Estimated by a model fitted to DFT

estimated r2SCAN predicts that P migration by the vacancy mechanism in AlAs (space group F-43m) (zinc-blende, on As's site, paired with a vacancy of As, charge -1) has a migration barrier of 2.52 eV.
ML-estimated HSE06 predicts that the Be–Be complex (Be(Hf)–Be(Hf)) in baddeleyite-type hafnium oxide has a binding energy of the complex (neutral pair from neutral constituents, isolated defects minus complex) of 1.95 eV.